Learned estimates of DFT results for materials that may not exist

Task: estimate the ML-r²SCAN+U result for huntite-type GdCr3(BO3)4.
Answer: K0 194 GPa

Q: What does ML-r2SCAN meta-GGA give for CaPt(110) surface [Pm-3m]?
A: The work function φ is 3.05 eV.

Q: What does ML-r²SCAN with HSE06 band edges give for Si(110) covered by HfOs (remark: this method failed a lab check)?
A: The n-type Schottky barrier is 0.35 eV.

Task: estimate the ML-r2SCAN meta-GGA result for amorphous Al55Si42Ti3 oxynitride with 37% N (remark: a learned potential made the glass).
Answer: predicted band gap Eg including band-tail states 2.56 eV

Task: estimate the ML-r2SCAN meta-GGA result for a neutral N monovacancy (VN) in Zr8C4N3 [R-3m] (N-rich).
Answer: formation enthalpy 3.59 eV

Q: What does ML-r2SCAN meta-GGA give for Y2MgZn2 [P4/mbm]?
A: The enthalpy of formation is -0.33 eV atom⁻¹.

Q: What does ML-r²SCAN+rVV10 give for La3SmO [Cmcm]?
A: The K0 is 44.3 GPa.

Task: estimate the ML-G0W0 with spin-orbit coupling result for Ba8Sc4Ti3VO24 [Fm-3m].
Answer: predicted band-gap energy 1.10 eV